Calculated results with some random noise added

- 4H-silicon carbide (P6₃mc, no. 186), P–Sc complex (P_{C}–Sc_{Si}): approximate hybrid DFT (HSE06) transition level above valence band (+1/0) 0.26 eV
- HfO₂ (hafnium oxide) (Pca2₁, no. 29), Al–vacancy complex (Al_{Hf}–V_{O}): approximate hybrid DFT (HSE06) transition level above valence band (+1/0) 4.13 eV
- 2H-tungsten disulfide (P6₃/mmc, no. 194), W monovacancy (V_{W}): approximate hybrid DFT (HSE06) transition level above valence band (-1/-2) 1.25 eV
- theta-Al2O3 (C2/m), Hf on Al's site next to Mg on Al's site: approximate hybrid DFT (HSE06) transition level above valence band (0/-1) 6.14 eV
- cubic Y2O3 (Ia-3), Ca on Y's site next to Ge on Y's site: approximate hybrid DFT (HSE06) (remark: some electrons of Ca_Y–Ge_Y(-3) may be the host's own) transition level above valence band (-2/-3) 4.75 eV
- InGaZnO₄ (IGZO) (P2/m, no. 10), Sn–vacancy complex (Sn_{In}–V_{Ga}), compositionally ordered alloy: approximate hybrid DFT (HSE06) (remark: the host may rearrange around Sn_In–v_Ga(+1)) transition level above valence band (+1/-1) 1.33 eV
- monoclinic gallium oxide, N–Zr complex (N_{O}–Zr_{Ga}): approximate hybrid DFT (HSE06) transition level above valence band (+2/+1) 1.26 eV
- ordered Hf₀.₅Zr₀.₅O₂ (Pc, no. 7), Al–C complex (Al_{Zr}–C_{O}), compositionally ordered alloy: approximate hybrid DFT (HSE06) transition level above valence band (0/-3) 3.35 eV
- zinc-blende aluminum arsenide, aluminum–arsenic divacancy (V_{Al}–V_{As}): approximate hybrid DFT (HSE06) transition level above valence band (+2/+1) -0.21 eV
- low quartz (silica), Zr–F complex (Zr_{Si}–Fᵢ): approximate hybrid DFT (HSE06) (remark: Zr_Si–F_i can rearrange into a lower defect) transition level above valence band (0/-1) 2.49 eV
- hexagonal boron nitride, Al–B complex (Al_{B}–B_{N}): approximate hybrid DFT (HSE06) (remark: Al_B–B_N(+4) may not be converged; Al_B–B_N(+3) may not be converged) transition level above valence band (+4/+3) -0.39 eV
- C (Fd-3m), Be on C's site next to Mg on C's site: approximate hybrid DFT (HSE06) transition level above valence band (+1/0) 0 eV
- monoclinic ZrO2 (P21/c), Ge on Zr's site next to Ta on Zr's site: approximate hybrid DFT (HSE06) transition level above valence band (+1/-1) 3.49 eV
- rutile germanium dioxide (P4₂/mnm, no. 136), Ge monovacancy (V_{Ge}): approximate hybrid DFT (HSE06) (remark: v_Ge(0) can rearrange into a lower defect; the host may rearrange around v_Ge(0); the host may rearrange around v_Ge(-1); v_Ge can rearrange into a lower defect) transition level above valence band (0/-1) 2.23 eV
- bixbyite indium oxide (Ia-3, no. 206), O monovacancy (V_{O}): approximate hybrid DFT (HSE06) (remark: at or just beyond a band edge in HSE06) transition level above valence band (+1/0) 2.05 eV
- zinc-blende GaAs (F-43m), Be on Ga's site next to Ga on As's site: approximate hybrid DFT (HSE06) transition level above valence band (-1/-2) 1.53 eV
- silicon-I, Ga–Ni complex (Ga_{Si}–Niᵢ): approximate hybrid DFT (HSE06) (remark: at or just beyond a band edge in HSE06) transition level above valence band (+1/0) 0.06 eV
- wurtzite aluminum nitride, Li–Sc complex (Li_{Al}–Sc_{Al}): approximate hybrid DFT (HSE06) transition level above valence band (0/-1) 0.83 eV
- diamond-cubic Ge (Fd-3m), S on Ge's site next to Si on Ge's site: approximate hybrid DFT (HSE06) transition level above valence band (+2/+1) 0.72 eV
- zinc-blende SiGe (F-43m), B on Ge's site next to a vacancy of Si, an ordered alloy: approximate hybrid DFT (HSE06) transition level above valence band (0/-1) 0.1 eV